Output of a DFT surrogate (not calculations):

Q: What does ML-r²SCAN give for ordered Na$_{0.5}$Li$_{0.5}$YS$_{2}$ (121) (Imma)?
A: The ionization energy is 5.46 eV.

Q: What does ML-GGA-PBEsol give for Li1 Rb1 S1 (001) (Pnma)?
A: The ionization energy is 2.54 eV.